amorphous Al51Ge49 oxide by ML-r2SCAN+rVV10 (remark: a learned potential made the glass) => density 3.82 g/cc
Li7Ca13Zn2Ge7Pd14 (I4/mmm) by ML-DFT-r2SCAN => rigidity modulus 29.8 GPa
Nb2Pd (P4_2/mnm, #136), (111) facet by ML-DFT-r2SCAN => surface energy per unit area 2.37 J/m^2
Ni5AlSe2 (I4/mmm, #139), (001) facet by ML-RPBE => adsorption energy of atomic hydrogen at the GGA-RPBE level 0.20 eV
K2Au2P2Se6 (C2/m) by ML-DFT-HSE06 => predicted energy band gap 1.72 eV
LaCu2 (Fd-3m, #227) by ML-DFT-r2SCAN => rigidity modulus 18.7 GPa
Ba(110) on LaAlO3(10−10) (rhombohedral perovskite structure) by ML-r2SCAN+rVV10 with HSE06 band edges => n-SBH 0.73 eV
Sc12Te3Se (Immm, #71) by ML-DFT-r2SCAN => predicted energy band gap 0.00 eV